Machine-learning estimates for possibly hypothetical materials (not first-principles results):

According to ML-r2SCAN+rVV10 with HSE06 band edges, the Ag interstitial (Ag_i) in copper tungsten sulfide (space group I-42m) (growth conditions giving the lowest defect formation energy) (remark: further charges may be stable) has a formation energy with the Fermi level at midgap of 1.1 eV. According to ML-r2SCAN, Ag4Mg6Ba (space group P-6m2) has a shear modulus of 16 GPa.